compound & space group & case & functional & IP [eV] \\
\hline
trigonal Al$_{2}$O$_{5}$Sn & P$\bar{3}$c1, trigonal & (10$\bar{1}$4) surface plane & ML-r2SCAN & 6.99 \\
tetragonal Br$_{5}$CdTl$_{3}$ & I4/mcm, tetragonal & (111) surface plane & ML-r2SCAN & 6.27 \\
tetragonal Al$_{4}$As$_{12}$Fe$_{2}$Sn$_{3}$Zn$_{3}$ & I$\bar{4}$2m, tetragonal & (102) surface plane & ML-r2SCAN & 5.15 \\
Cd2TiO4 & C2/m & (100) surface & ML-r2SCAN & 5.80 \\
orthorhombic Se$_{5}$Sr$_{3}$Zr & Cmcm, orthorhombic & (023) surface plane & ML-r2SCAN+rVV10 & 4.68 \\
trigonal AlBaGeH & P3m1, trigonal & (11$\bar{2}$0) surface plane & ML-r2SCAN+rVV10 & 3.80 \\
cubic BrCuHgS & Pm$\bar{3}$n, cubic & (111) surface plane & ML-r2SCAN+rVV10 & 5.55 \\
triclinic N$_{2}$Na$_{4}$O$_{2}$W & P$\bar{1}$, triclinic & (1$\bar{1}$0) surface plane & ML-r2SCAN & 3.45 \\
monoclinic GaSSbSe$_{2}$ & Cc, monoclinic & (010) surface plane & ML-r2SCAN+rVV10 & 5.83 \\
hexagonal As$_{5}$La$_{2}$Li$_{9}$ & P6$_{3}$mc, hexagonal & (10$\bar{1}$0) surface plane & ML-r2SCAN & 3.43 \\
orthorhombic Mg$_{2}$S$_{3}$Zn & Imm2, orthorhombic & (011) surface plane & ML-r2SCAN & 6.60 \\
rhombohedral Mo$_{6}$Na$_{9}$O$_{24}$Sc & R$\bar{3}$, rhombohedral & (10$\bar{1}$1) surface plane & ML-r2SCAN & 6.64 \\